In place of calculations or measurements, all entries below give a machine-learned model's estimate of what the named method would yield. Some random noise has been added.

ML-r²SCAN | the Al(111)/Li2O(111) (antifluorite type) boundary decorated with 9.5 F atoms per square nanometre (remark: not checked against measurements) | separation energy per unit area (after relaxation, impurity kept on the side that minimizes the energy) | 0.5 J m-2
In ML-HSE06, the binding energy (positive if they attract) (between neutral defects) associated with the complex formed by a copper atom occupying a hafnium lattice site and the gold interstitial in monoclinic hafnium oxide is 2.7 eV.
Within the ML-r²SCAN approximation, the interfacial work of separation (both surfaces relaxed, impurity retained by the one that binds it more strongly) for the Rh(001)/CaTiO3(100) (orthorhombic perovskite type) junction incorporating a sheet density of 9.8e14 S atoms per cm² (remark: not checked against measurements) takes the value 0.31 J m-2.
Note on the Cl interstitial located at the Si(001)/BaSi6 boundary (remark: an idealized interface): segregation energy (dopant energy at the best interface site minus that inside the semiconductor) with ML-r²SCAN is -6.2 eV.
The ML-r²SCAN interfacial segregation energy (energy at the preferred interface site, taking the semiconductor interior as zero) for substitutional Sn on the Ge site at the Ge(110) face beneath a layer of V3Pd (relaxed from COD 1523039) (remark: an idealized interface) is about -0.22 eV.
Entry for the Al-on-Si substitution at an interface site in the Re (hcp)/SiGe(110) stack (remark: an idealized interface): ML-r²SCAN segregation energy (negative when the best interface site is more stable than a site inside the semiconductor) = -0.9 eV.
The interfacial segregation energy (energy at the preferred interface site, taking the semiconductor interior as zero) for ZrGa on Si(110) with Sn substituting for Si at the interface (remark: an idealized interface), according to ML-r²SCAN, is 0.0 eV.
Density functional theory with ML-HSE06 puts the binding energy for neutral pair from neutral constituents (positive if bound) for the Hf–P complex (Hf_Ge–P_Si) in zinc-blende SiGe (ordered alloy) at 1.7 eV.
For the defect in diamond-cubic Ge (Fd-3m) made by adding interstitial Ag to a cluster of two Si substituted next to a vacancy, ML-HSE06 gives the attachment energy (one extra neutral interstitial joining a neutral cluster, positive if bound) as 4.1 eV.
The relaxed work of separation obtained with ML-r²SCAN for Ni(001)/N-ended TaN(11-21) (ε-TaN structure) with F at 8.6 atoms per nm² between film and substrate (remark: not checked against measurements) is 0.9 J m-2.
With exchange and correlation described by ML-r²SCAN, the interfacial work of separation for an overlayer of Ir(111) on B-ended TiB2(0001) (aluminium diboride type) with B at a dose of 9.0e14 cm^-2 at the buried interface (remark: not checked against measurements) is about 3.3 J m-2.
In ML-r²SCAN, the energy of segregation (dopant at the optimal interface site minus dopant in the semiconductor) associated with Fe3Si on Si(111) with Sb substituting for Si at the interface (remark: an idealized interface) is about -0.7 eV.
For the Zn-on-Si substitution at an interface site in the Ir2Si/Si(110) stack (remark: an idealized interface), ML-r²SCAN gives the interfacial segregation energy (energy at the preferred interface site, taking the semiconductor interior as zero) as -1.8 eV.
Modelling a vacant Te site next to a Cd dopant on a Zn site in zinc blende ZnTe with ML-HSE06, one finds that the pair binding energy (> 0 is attractive) for neutral defects is 0.9 eV.
Result for ML MoTe2 with Ba substituting for Te sitting right next to a single Fe atom replacing Te, ML-HSE06 level, binding energy (separated minus paired, all defects neutral): about 0.35 eV.
For a system consisting of F on O's site next to interstitial Ta in tetragonal SrTiO3 (I4/mcm), the ML-HSE06 binding energy of the complex for neutral pair from neutral constituents (positive means attraction) is 0.1 eV.
Estimated bulk-to-interface segregation energy for the Cl_i defect at the plane of contact between Y2In and Si(111) (remark: an idealized interface) (ML-r²SCAN): -4.48 eV.
Next is a vacancy whose nearest neighbours include three Ga and one B in diamond cubic Si (Fd-3m) (remark: all defects neutral), where ML-HSE06 puts the total cluster binding energy at 4.59 eV.
